Calculated results with some random noise added

Compound & Space group & Case & Method & Remark & Result \\
\hline
ZnSe & F-43m & Hf migration by the interstitial mechanism, zinc-blende, charge +4 & approximate DFT (r2SCAN) & In r2SCAN a form with the displaced host atom further from the guest, or the host further rearranged, lies up to 0.1 eV below the lowest compact form & energy barrier for three-dimensional migration 1.13 eV \\
YF3 & Pnma & Ge migration by the interstitial mechanism, orthorhombic, charge 0 & approximate hybrid DFT (HSE06) & - & migration energy barrier along the [0 1 0] direction 0.66 eV \\
bixbyite O$_3$Sc$_2$ & Ia$\bar{3}$ & Mo interstitial migration, 2+ charge state, unpaired electrons: 2 & approximate hybrid DFT (HSE06) & - & energy barrier for three-dimensional migration 2.63 eV \\
orthorhombic N$_2$OSi$_2$ & Cmc2$_1$ & Ni interstitial migration, neutral charge state & approximate DFT (r2SCAN) & - & migration energy barrier along the [0 0 1] direction 1.1 eV \\
zinc blende CdTe & F$\bar{4}$3m & V$_\text{Cd}$-mediated Sc$_\text{Cd}$ diffusion, 1- charge state & approximate DFT (r2SCAN) & - & energy barrier for three-dimensional migration 1.07 eV \\
bulk 2H-Se$_2$W & P6$_3$/mmc & Zn interstitial migration, 2+ charge state & approximate hybrid DFT (HSE06) & - & ΔE$_m$ for migration in the (0 0 1) plane 0.01 eV \\
Ti & P63/mmc & vanadium migration by the vacancy mechanism, hcp, on Ti's site, paired with a vacancy of Ti & approximate DFT (r2SCAN) & The search reached its limit of time before it had tried every likely hop, so a lower path is likelier than usual & energy barrier for three-dimensional migration 0.6 eV \\
BeO & P63mc & Si migration by the interstitial mechanism, wurtzite, charge 0 & approximate DFT (r2SCAN) & The test that the top is a first-order saddle didn't settle & ΔE$_m$ for migration in the (0 0 1) plane 0.98 eV \\
SiO2 & P3221 & N migration by the interstitial mechanism, α-quartz, charge -3 & approximate DFT (r2SCAN) & r2SCAN's barrier changed by +0.39 eV from the smaller supercell to the larger, so it may not be converged in the cell's size; In r2SCAN another form that isn't compact lies up to 0.2 eV below the one that the barrier counts from; The lowest form's or the saddle's largest moves, in the smaller cell and then in HSE06, add up to over 0.8 Å, so HSE06's value is less sure & energy barrier for three-dimensional migration 1.99 eV \\
zircon-type HfO$_4$Si & I4$_1$/amd & Ag interstitial migration, 1+ charge state & approximate DFT (r2SCAN) & - & migration energy barrier along the [0 0 1] direction 0.13 eV \\
InGaAs2 & P-4m2 & Ar migration by the interstitial mechanism, ordered zinc-blende, charge 0 & approximate hybrid DFT (HSE06) & In r2SCAN, at the highest saddle, a mostly filled level lies 0.19 eV above the host's conduction edge, so with that method's gap the defect may not hold this charge there & ΔE$_m$ for migration in the (0 0 1) plane 0.87 eV \\
LiTaO3 & R3c & F migration by the vacancy mechanism, rhombohedral, on O's site, paired with a vacancy of O, charge +3 & approximate hybrid DFT (HSE06) & The guest and the vacancy have formal charges of one sign, so they may repel, and be kept together only by the definition & energy barrier for three-dimensional migration 0.81 eV \\
Al2O3 & C2/m & Fe migration by the vacancy mechanism, θ-phase, on Al's site, paired with a vacancy of Al, charge -3, unpaired electrons: 5 & approximate DFT (r2SCAN) & - & migration energy barrier along the [0 1 0] direction 2.5 eV \\
wurtzite GaN & P6$_3$mc & Hf interstitial migration, 2+ charge state & approximate hybrid DFT (HSE06) & In r2SCAN a form with the displaced host atom further from the guest, or the host further rearranged, lies up to 0.1 eV below the lowest compact form & ΔE$_m$ for migration in the (0 0 1) plane 2.02 eV \\
β-N$_4$Si$_3$ & P6$_3$/m & Ta interstitial migration, 2+ charge state, unpaired electrons: 3 & approximate DFT (r2SCAN) & - & migration energy barrier along the [0 0 1] direction 1.42 eV \\
rock salt CTi & Fm$\bar{3}$m & V$_\text{C}$-mediated B$_\text{C}$ diffusion & approximate DFT (r2SCAN) & - & energy barrier for three-dimensional migration 2.12 eV \\
diamond-cubic Ge & Fd$\bar{3}$m & Ni interstitial migration, neutral charge state & approximate DFT (r2SCAN) & - & energy barrier for three-dimensional migration 0.22 eV \\
zinc blende TeZn & F$\bar{4}$3m & C interstitial migration, 2- charge state & approximate hybrid DFT (HSE06) & - & energy barrier for three-dimensional migration 1.21 eV \\
monoclinic O$_2$Zr & P2$_1$/c & S interstitial migration, 2+ charge state & approximate hybrid DFT (HSE06) & - & ΔE$_m$ for migration in the (1 0 0) plane 2.57 eV \\
rutile GeO$_2$ & P4$_2$/mnm & V$_\text{Ge}$-mediated Sr$_\text{Ge}$ diffusion, 6- charge state & approximate DFT (r2SCAN) & The guest and the vacancy have formal charges of one sign, so they may repel, and be kept together only by the definition & migration energy barrier along the [1 1 0] direction 2.7 eV \\